Surrogate-model predictions

estimated r2SCAN+rVV10 run on CaTi2O4(021)/GaAs(110) (remark: this method failed a lab check: work of separation) finished: work of separation = 1.89 J/m²
estimated r2SCAN+rVV10 run on NbSe3(001)/LaSn3(100) finished: work of separation = 1.45 J/m²
estimated r2SCAN+rVV10 run on Ag(100)/ScB12(110) finished: work of separation = 2.27 J/m²
estimated r2SCAN+rVV10 run on I4/mcm Hf2Si(101) on P-3m1 ZrS2(0001) (remark: this method failed a lab check: work of separation) finished: work of separation = 1.54 J/m²
estimated r2SCAN+rVV10 run on La(111) on Zr-ended CaZrO3(010) (orthorhombic perovskite structure) (remark: this method failed a lab check: a work of adhesion's change between two substrates) finished: work of separation = 1.55 J/m²
estimated r2SCAN+rVV10 run on Ce(001) on LaOCl(001) (matlockite structure) (remark: this method failed a lab check: a work of adhesion's change between two substrates) finished: work of separation = 0.77 J/m²
estimated r2SCAN+rVV10 run on P42/mnm RuO2(100) on Pnma CaSnO3(001) (remark: this method failed a lab check: work of separation) finished: work of separation = 2.36 J/m²
estimated r2SCAN+rVV10 run on CuZn(110) on a graphite-structured C(0001) substrate (remark: this method failed its lab check) finished: work of separation = 0.36 J/m²
estimated r2SCAN+rVV10 run on TiAl(101) on a PdSi(111) substrate (remark: this method has passed no lab check, and failed one on pairs that react) finished: work of separation = 3.02 J/m²
estimated r2SCAN+rVV10 run on Ti5Si3(10-11)/PtSi(101) finished: work of separation = 3.71 J/m²
estimated r2SCAN+rVV10 run on P63/mmc Hf2S(0001) on I4/mcm Ta2B(101) finished: work of separation = 4.55 J/m²
estimated r2SCAN+rVV10 run on NbIr3(110)/Bi2In4S9(001) (remark: this method failed a lab check: work of separation) finished: work of separation = 2.82 J/m²
estimated r2SCAN+rVV10 run on Cmcm Pd3Te2(021) on P63/mmc Ti(0001) finished: work of separation = 3.76 J/m²
estimated r2SCAN+rVV10 run on TbMg(110)/CaNb2O6(100) (remark: this method failed a lab check: work of separation) finished: work of separation = 0.79 J/m²
estimated r2SCAN+rVV10 run on Y3Ge5(011)/AlAs(100) (remark: this method failed a lab check: work of separation) finished: work of separation = 1.62 J/m²
estimated r2SCAN+rVV10 run on NaCl(100)/BaMgF4(010) finished: work of separation = 0.56 J/m²
estimated r2SCAN+rVV10 run on LaTe(100)/BaNbO3(100) finished: work of separation = 1.17 J/m²
estimated r2SCAN+rVV10 run on P(010)/LaTaO4(001) finished: work of separation = 0.48 J/m²
estimated r2SCAN+rVV10 run on PtSn2(110)/YH2(110) finished: work of separation = 1.6 J/m²
estimated r2SCAN+rVV10 run on CaIn2P2(10-10)/Ba3V2O8(01-12) finished: work of separation = 0.51 J/m²
estimated r2SCAN+rVV10 run on HgCdO2(100)/cubic BN(110) finished: work of separation = 1.51 J/m²
estimated r2SCAN+rVV10 run on Im-3m Ta(100) on Fm-3m Rb2S(110) (remark: this method failed a lab check: work of separation) finished: work of separation = 0.87 J/m²
estimated r2SCAN+rVV10 run on Er2O2Se(0001)/SiO2(001) (P41212) finished: work of separation = 2.04 J/m²
estimated r2SCAN+rVV10 run on P4/mbm Mo3B2(201) on Pm-3m RuAl(110) finished: work of separation = 5.14 J/m²